Machine-learning estimates for materials that may not exist (not first-principles results):

1. glassy Cr0.11Sb0.52Te0.37: ML-r²SCAN with HSE06's shift (remark: a learned potential made the glass; this method failed a lab check) predicted Tauc gap 0.49 eV
2. glassy Zn0.55Sn0.4In0.05O1.42: ML-r²SCAN+rVV10 (remark: a learned potential made the glass) density 6.22 g/cm³